# Approximate values from a learned model for known or invented materials (not simulated directly)

With ML-r2SCAN, we obtain for Nd$_5$Ru$_{19}$P$_{12}$ (space group P-62m, no. 189) (remark: 4f levels left out) a predicted bandgap energy of 0.00 eV.
Calculations on C$_{24}$H$_{30}$Cl$_2$N$_6$Co (space group P-1, no. 2) with ML-r2SCAN+rVV10 yield an effective mass of holes of 27.3 m_e.
With ML-r2SCAN, we obtain for RbPt$_3$Sc$_4$ (space group P4/mmm, no. 123) an enthalpy of formation of -0.92 eV/atom.
Calculations on Y2CS (space group R-3m) with ML-r2SCAN yield a predicted bandgap energy of 0.05 eV.
With ML-r2SCAN+rVV10, we obtain for a-Hf$_{0.58}$Si$_{0.25}$Al$_{0.11}$W$_{0.06}$O$_x$ (remark: a learned potential made the glass) a mass per unit volume of 6.71 g/cm^3.
With ML-r2SCAN, we obtain for amorphous SiO2/HfO2 with an oxide layer of 75% Ca and 25% Ra (remark: a learned potential made the glass; this method failed a lab check; the HfO2 is largely crystalline) a ΔV$_T$ of -0.991 V.
Calculations on NaNdTe$_2$ (space group Cm, no. 8) (temperature: 300) with ML-r2SCAN+rVV10 yield an isotopically pure average lattice thermal conductivity at 300 K (r2SCAN, BTE) of 1.87 W m-1 K-1.
With ML-r2SCAN, we obtain for a dilute solid solution of copper in omega-phase Ti an E$_{sol}$ relative to the pure solute element of 0.43 eV.
Calculations on the (0 1 0) face of Rb$_3$Pr(AsO$_4$)$_2$ (space group Amm2, no. 38) (from the bulk band edges) with ML-r2SCAN (remark: 4f levels left out) yield an IP of 5.51 eV.
With ML-r2SCAN, we obtain for AlGaN$_2$(10-10) with a RhSb overlayer a specific interface energy γ$_i$ of 2.12 J/m².
Calculations on the (1 0 0) face of SbF$_3$ (space group Pnma, no. 62) with ML-r2SCAN+rVV10 yield a surface energy per unit area of 0.24 J/m².
With ML-r2SCAN, we obtain for the (10-14) surface of AgSbTe2 (space group R-3m) an OOH adsorption energy (r2SCAN) of 4.09 eV.
With ML-HSE06, we obtain for the (0 0 1) face of Ca$_2$CO$_4$ (space group I4/mmm, no. 139) (from the bulk band edges) an IP of 5.52 eV.
Calculations on the Mo_Tc + Tc_Mo antisite pair in TiMoTc (space group Cmcm, no. 63) (charge: 0) with ML-r2SCAN yield a close anti-site pair energy of 0.05 eV.
With ML-r2SCAN, we obtain for Hf$_4$Th$_3$ZrAs$_2$N$_6$ (space group R-3m, no. 166) a bulk modulus K of 187 GPa.
Calculations on the (1 0 -1) face of CrSnF$_7$ (space group Pm, no. 6) (from the bulk band edges) with ML-r2SCAN yield an IP of 9.25 eV.